Estimates, from a fitted model

Columns: ML-estimated dielectric constant; ML-estimated thermal conductivity κ [W m⁻¹ K⁻¹]; ML-estimated band gap E_g [eV]; ML-estimated bulk modulus [GPa]; ML-estimated hardness [GPa]
Dy0.49Y0.51AlO3 (space group Pnma, No. 62) 15.5, 4.85, 7.22, 197, 12.8
ScCd2TaO6 30.0, 3.06, 3.77, 166, 7.5
Cs3MgFe2I2Br9 6.5, 0.59, 2.36, 14.1, 0.98
HoAlS3 14.7, 1.47, 3.14, 72, 3.77
KHf2F9 7.0, 2.08, 9.18, 39.7, 2.79
CeHO2 16.1, 3.18, 3.14, 87, 5.8
ordered K0.5Na1.5Si6SnO15 6.7, 2.36, 6.07, 81, 6.4
Ba3NdNb3O12 42.9, 1.02, 4.04, 110, 6.6
Hf3LaO30P9 7.2, 3.01, 7.33, 57, 6.9
In6IrO12 22.2, 4.87, 1.54, 178, 9.3
LiFePb2O6 22.9, 3.64, 1.65, 134, 5.2
Cs0.1Tl3.9Si5O12 (space group C2/c, No. 15) 9.5, 1.87, 4.13, 37.9, 4.06
KBC 11.7, 27.0, 1.52, 90, 10.2
Cs2Be2Ge2O7 (space group Pnn2, No. 34) 7.0, 2.13, 5.51, 53, 6.0
MgSnTeS6 15.0, 1.38, 1.89, 35.0, 1.93
SiBiSbO6 23.1, 3.84, 3.78, 137, 8.2